These calculated values have been blurred a little, so none is exact

With approximate HSE06, we obtain for a nearest-neighbor pair of substitutional Sn on the Hf sublattice and Sn substituting for Hf in monoclinic HfO2 (space group P21/c) a charge-neutral pair binding energy of -0.25 eV. Calculations on the Li_Zn-Sn_Zn complex in wurtzite ZnO with approximate HSE06 (remark: Li_Zn probably holds its hole too weakly here) yield a binding energy (Fermi level at mid-gap) of 0.97 eV. With approximate HSE06, we obtain for the nearest-neighbour configuration of Ti at a site normally held by Hf and Sr at a site normally held by Hf in Hf0.5Zr0.5O2 in hafnia's polar orthorhombic form, with Hf and Zr in alternate (001) planes a binding energy (attraction positive) for Sr_Hf(-2) + Ti_Hf(0) → Sr_Hf–Ti_Hf(-2) of 0.76 eV. With approximate HSE06, we obtain for the N_Se-V_Se pair in 2H-WSe2 (space group P63/mmc) an association energy for N_Se(0) + v_Se(0) + h⁺ → N_Se–v_Se(+1) of 1.33 eV. With approximate HSE06, we obtain for a complex of a C_S substitution and a Mo vacancy in 2H-MoS2 (remark: C_S–v_Mo can rearrange into a lower defect) a complex binding energy with E_F at mid-gap of 1.5 eV. With approximate HSE06, we obtain for the Sn_In-H_i complex in CuAu-I ordered InGaAs2 (an ordered alloy) a charge-conserving binding energy for Sn_In(+1) + H_i(+1) → Sn_In–H_i(+2) of -0.21 eV. With approximate HSE06, we obtain for Al in place of one Si atom next to Bi substituting for Si in diamond cubic Si (space group Fd-3m) a binding energy (positive if they attract) (Fermi level at the valence band's top) of 0.9 eV. Calculations on C on the O site paired with Zn at an Al site in alpha-Al2O3 (space group R-3c) with approximate HSE06 yield a binding energy (positive if they attract) (C_O(0) + Zn_Al(-1) → C_O–Zn_Al(-1)) of 0.29 eV. With approximate HSE06, we obtain for the nearest-neighbour configuration of a single Si atom replacing Sc and one H atom in an interstitial position in cubic Sc2O3 (space group Ia-3) a fixed-charge binding energy for Si_Sc(+1) + H_i(-1) → Si_Sc–H_i(0) of 0.14 eV. With approximate HSE06, we obtain for the F_i-O_i complex in diamond-cubic Ge (space group Fd-3m) a charge-neutral pair binding energy of 0.22 eV. With approximate HSE06, we obtain for a vacant Si site and a single P atom replacing Si on neighbouring sites in 4H-SiC (remark: P_Si–v_Si can rearrange into a lower defect; v_Si can rearrange into a lower defect) a neutral-state association energy of 2.62 eV. With approximate HSE06, we obtain for a complex of a tin atom occupying an indium site and tungsten at an indium site in c-In2O3 a binding energy (positive if they attract) (Sn_In(+1) + W_In(+3) → Sn_In–W_In(+4)) of -0.92 eV.